A fitted model's guesses (not simulated directly).

monoclinic Al2O5 [No. 12] by ML-r2SCAN and PBEsol+U => highest infrared-active longitudinal optical mode frequency 1240 cm^-1
tetragonal CaHfNi2Sb2 [No. 115] by ML-DFT (r2SCAN) => highest infrared-active longitudinal optical mode frequency 241 cm^-1
monoclinic CeHo3S6 [No. 11] by ML-r2SCAN+rVV10 and r2SCAN => highest infrared-active longitudinal optical mode frequency 346 cm^-1
Rb2SrCdSb2 [Pmc21] by ML-r2SCAN and r2SCAN+rVV10 => highest infrared-active longitudinal optical mode frequency 155 cm^-1
NiHfF7 [P2/c] by ML-r2SCAN and r2SCAN+rVV10 => highest infrared-active longitudinal optical mode frequency 719 cm^-1
Cr4Se3S3 [R3] by ML-r2SCAN+U and HSE06 => highest infrared-active longitudinal optical mode frequency 364 cm^-1
orthorhombic NdScO3 [No. 62] by ML-DFT (r2SCAN) => highest infrared-active longitudinal optical mode frequency 675 cm^-1
RbMoO(PO4)Cl [P4/nmm] by ML-r2SCAN+U and HSE06 => highest infrared-active longitudinal optical mode frequency 1178 cm^-1
CdC4N2H4Cl2 [C2/m] by ML-r2SCAN and r2SCAN+rVV10 => highest infrared-active longitudinal optical mode frequency 3208 cm^-1
CsSnAs2S7 [C2] by ML-r2SCAN and HSE06 => highest infrared-active longitudinal optical mode frequency 433 cm^-1
orthorhombic ScYN2 [No. 26] by ML-DFT (r2SCAN) => highest infrared-active longitudinal optical mode frequency 692 cm^-1
triclinic V3Cd3FeHg2S12 [No. 1] by ML-r2SCAN+U and HSE06 => highest infrared-active longitudinal optical mode frequency 457 cm^-1
SrMg(CO3)2 [Pmc21] by ML-DFT (r2SCAN) => highest infrared-active longitudinal optical mode frequency 1633 cm^-1
SrCr2O4 [Pmmn] by ML-r2SCAN+U and HSE06 => highest infrared-active longitudinal optical mode frequency 696 cm^-1
orthorhombic LaFeSe3 [No. 33] by ML-DFT (r2SCAN) => highest infrared-active longitudinal optical mode frequency 266 cm^-1
monoclinic TiCO4 [No. 4] by ML-r2SCAN+U and HSE06 => highest infrared-active longitudinal optical mode frequency 1660 cm^-1